Approximate values from a learned model for known or invented materials

ML-DFT-HSE06 gives CuSnBr3 in C2/m an estimated least direct gap with spin-orbit coupling of 2.55 eV.

ML-DFT-HSE06 predicts that orthorhombic Ga1 Sb3 Sr3 in Pnma has an estimated least direct gap with spin-orbit coupling of 0.43 eV.

ML-DFT-HSE06 predicts that TlTiF5 in Imma has an estimated least direct gap with spin-orbit coupling of 4.60 eV.

ML-r2SCAN+rVV10 gives monoclinic Br11 Ir1 La6 in C2/m an estimated least direct gap with spin-orbit coupling of 0.58 eV.

ML-DFT-r2SCAN predicts that orthorhombic Cs1 In1 O4 Si1 in Imm2 has an estimated least direct gap with spin-orbit coupling of 3.69 eV.

ML-DFT-r2SCAN gives orthorhombic Ba1 O6 Sr1 Th2 in Pnma an estimated least direct gap with spin-orbit coupling of 4.26 eV.

ML-DFT-HSE06 gives hexagonal As1 Cd3 Cl3 in P6_422 an estimated least direct gap with spin-orbit coupling of 2.31 eV.

ML-DFT-HSE06 gives orthorhombic As1 Ba1 Ca1 Sb1 Sr1 in Cmc2_1 an estimated least direct gap with spin-orbit coupling of 1.48 eV.

ML-DFT-HSE06 predicts that triclinic Cu1 Hf1 O16 Ta3 Zr3 in P1 has an estimated least direct gap with spin-orbit coupling of 2.80 eV.

ML-r2SCAN+rVV10 gives Nb3TeF7 in P-3m1 an estimated least direct gap with spin-orbit coupling of 1.19 eV.

ML-DFT-r2SCAN predicts that NaRb2SiF7 in P4/mbm has an estimated least direct gap with spin-orbit coupling of 7.12 eV.

ML-DFT-HSE06 gives monoclinic F18 K1 Na2 Yb3 Zn3 in P2_1 an estimated least direct gap with spin-orbit coupling of 5.19 eV.

ML-DFT-HSE06 gives Sn8SeS7 in R3 an estimated least direct gap with spin-orbit coupling of 1.51 eV.

ML-DFT-r2SCAN predicts that tetragonal Cl2 F4 Rb1 Ta1 in P4_2/mcm has an estimated least direct gap with spin-orbit coupling of 4.72 eV.

ML-DFT-HSE06 predicts that monoclinic Mo3 O10 Sr1 in P2_1/c has an estimated least direct gap with spin-orbit coupling of 3.84 eV.

ML-DFT-HSE06 gives triclinic Cr2 Fe1 O14 P3 Sr2 in P-1 an estimated least direct gap with spin-orbit coupling of 3.24 eV.

ML-DFT-r2SCAN predicts that monoclinic C1 O9 Sr4 Tl2 in Cm has an estimated least direct gap with spin-orbit coupling of 1.98 eV.

ML-DFT-r2SCAN gives monoclinic Ir2 Sb2 Ta1 V1 in Pm an estimated least direct gap with spin-orbit coupling of 0.84 eV.

ML-DFT-HSE06 predicts that trigonal Ge3 Mg1 O9 Ta2 in P-3m1 has an estimated least direct gap with spin-orbit coupling of 3.39 eV.

ML-GW (G0W0@r2SCAN) predicts that orthorhombic Cl3 Lu1 in Pnma has an estimated least direct gap with spin-orbit coupling of 7.78 eV.

ML-DFT-HSE06 gives monoclinic Ba2 Sc2 Sr1 Te12 Y4 in C2 an estimated least direct gap with spin-orbit coupling of 1.64 eV.

ML-r2SCAN+rVV10 gives rhombohedral Br1 Cl2 Rb1 in R-3m an estimated least direct gap with spin-orbit coupling of 2.72 eV.

ML-DFT-r2SCAN gives orthorhombic P4 Pb1 Pd2 S7 Se7 Sr1 in Ama2 an estimated least direct gap with spin-orbit coupling of 1.39 eV.

ML-DFT-HSE06 predicts that trigonal C18H12Br2O2Pt in P3m1 has an estimated least direct gap with spin-orbit coupling of 3.08 eV.